Calculated results with some random noise added

approximate HSE06 run on hexagonal lanthanum oxide (space group P-3m1), pair made of a La vacancy defect and Sr on the La site (Vac_La–Sr_La) (remark: the host may rearrange around Sr_La–v_La(-2); the host may rearrange around v_La(-1)) finished: binding energy (positive if they attract) (Sr_La(-1) + v_La(-1) → Sr_La–v_La(-2)) = 0 eV
approximate HSE06 run on monoclinic hafnium oxide, pair made of N at an interstitial site and Ta on the Hf site (N_i–Ta_Hf) (remark: Ta_Hf–N_i can rearrange into a lower defect; N_i can rearrange into a lower defect) finished: binding energy (positive if they attract) (Ta_Hf(+1) + N_i(+3) → Ta_Hf–N_i(+4)) = -0.36 eV
approximate HSE06 run on monoclinic HZO (space group Pc), pair made of an O vacancy defect and La on the Zr site (Vac_O–La_Zr), long-range-ordered alloy finished: binding energy (positive if they attract) (between neutral defects) = 3.94 eV
approximate HSE06 run on wurtzite GaN (space group P63mc), Be on Ga's site next to Li on Ga's site finished: transition level above valence band (-2/-3) = 2.17 eV
approximate HSE06 run on β-gallium oxide (space group C2/m), pair made of Ca on the Ga site and Be on the Ga site (Ca_Ga–Be_Ga) finished: binding energy (positive if they attract) (between neutral defects) = 1.69 eV
approximate r²SCAN run on monoclinic alumina (space group C2/m), interstitial La (La_i) diffusion, θ-phase, 3+ charge state finished: migration barrier (along [0 1 0]) = 1.89 eV
approximate r²SCAN run on ZnSe (space group F-43m), Na migration by the interstitial mechanism, zinc-blende, charge +1 finished: migration barrier (in all three dimensions) = 1.18 eV
approximate HSE06 run on β-Si3N4 (space group P63/m), B on Si's site next to C on Si's site finished: binding energy (positive if they attract) (B_Si(-1) + C_Si(-1) → B_Si–C_Si(-2)) = -0.18 eV